Properties predicted by machine learning for real and hypothetical materials

holmium platinum boride (Ho$_2$Pt$_8$B) (Amm2, no. 38); ML-DFT (r2SCAN); reflectance at 650 nm 62.5 %
C$_6$H$_{16}$I$_6$N$_4$O$_4$Re (C2, no. 5); ML-r²SCAN+rVV10; d ln μ/d ln V of the magnetic moment μ 0.02
Sr3AlN3 (P63/m); ML-hybrid DFT (HSE06); reflectance in the transparent region below the gap 0.155
ZnGa2SiN4 (P-31m); ML-DFT (r2SCAN); estimated lowest direct bandgap 2.45 eV
Ba-Mg-Sn compound BaMg$_2$Sn (Pnma, no. 62); ML-DFT (r2SCAN); N(E$_F$) with SOC 0.251 per eV per atom
barium tin sulfide (BaSnS$_3$) (Pnma, no. 62); ML-DFT (r2SCAN); net spin moment 0.000 Bohr magnetons per atom
strontium titanium fluoride (SrTiF$_6$) (Cmme, no. 67); ML-DFT (r2SCAN); r²SCAN energy gap without spin-orbit interaction 4.94 eV
Ca4Bi2Sb (I-42d), (110) surface; ML-r²SCAN+rVV10; mean tensile surface stress (τ$_{11}$ + τ$_{22}$)/2 0.10 N/m